Estimates, from a fitted model

For each compound: ML-estimated band-gap energy [eV]; ML-estimated linear coefficient of thermal expansion [10⁻⁶ K⁻¹]
CsLu7Zr3O17 5.2 8.2
Y₀.₉Dy₀.₁I₃ (yttrium dysprosium iodide) 3.5 24.3
Rb₂Nb₆PbCl₁₈ (rubidium niobium lead chloride) 1.2 21.5
Na₀.₈Ag₁.₂Se (sodium silver selenide) (Fm3̄m) 1.3 28.4
Pr₂AsRuO₆ 0.76 9.9
TbCd₀.₀₂Mn₀.₉₈O₃ (terbium cadmium manganese oxide) (Pnma) 1.4 8.9
SmFO 6.1 12.4
NaBaCO₃Br 5.7 22.8
CoPSe₄ (P2₁/c) 1.3 15.0
CuIn₀.₉Al₀.₁Se₂ (copper indium aluminum selenide) 1.1 8.5
Rb₂PrLuSe₄ (rubidium praseodymium lutetium selenide) 2.9 16.2
Sn0.71TePb0.29 0.07 20.5
TaCl₄I 2.4 29.7
Sb2PdS3.7Cr0.3O12 2.2 16.6
Ho₄Ti(SO)₄ 1.0 11.1
Ag₂.₉Na₀.₁Co₂SbO₆ 1.8 10.2
Al2CdSe0.2S3.8 3.8 7.4
Gd₂S₂O₉ 7.0 10.4
SnPbAu2O6 2.0 9.9
Ca₂SbN₃ 2.3 10.4
CsSc(TeO₃)₂ 3.9 17.6
Ge₀.₀₈C₀.₉₂ 4.2 2.4
Sr₄IrTi₃O₁₂ (strontium iridium titanium oxide) (P4/m) 1.2 10.2
Na₂CdSe₂ (sodium cadmium selenide) 2.3 24.0
GaMo₃.₂₅W₀.₇₅Se₄Te₄ 0.35 8.7
Rb₂Zn(GeSe₃)₂ 2.2 21.5
SbTePd₀.₁Os₀.₉ (P2₁/c) 0.29 8.8
Zn₄Sb₂Br₃ 2.0 19.5
ZnGaInSe₀.₈S₃.₂ (I4̄) 2.9 8.4
HfO0.18Se1.82 1.2 11.9
GaP₀.₉₈₈Pt₀.₀₁₂ 2.2 4.9
Si(TeO₃)₂ 4.6 12.5